{"formula": "C7H14N2O4", "sg": "P-1", "case": "F on O's site", "xc": "ML-r2SCAN+rVV10 with HSE06 band edges", "remark": "further charges may be stable", "(1+/0) thermodynamic transition level above the valence band edge [eV]": 3.49}
{"formula": "Al2O3", "sg": "Pbcn", "case": "S on O's site", "xc": "ML-HSE06 hybrid DFT", "remark": "further charges may be stable", "(0/1-) thermodynamic transition level above the valence band edge [eV]": 6.98}